Surrogate-model predictions

Formula; Theory; Remark; Interfacial work of separation [J/m²]
Pm-3m NdCd(111) on P-6m2 InSe(0001); ML-r2SCAN+rVV10; this method failed a lab check: work of separation; 1.74
tetragonal MoB(001) on a hexagonal K3Sb(10-11) substrate; ML-r2SCAN+rVV10; this method failed a lab check: work of separation; 0.88
bct In(110) on a chalcopyrite AgAlTe2(101) substrate; ML-r2SCAN+rVV10; this method failed a lab check: work of separation; 0.64
cubic Laves phase LuIr2(100) on a tetragonal Si3Ge(110) [diamond structure (100)] substrate; ML-r2SCAN+rVV10; this method failed a lab check: work of separation; 4.72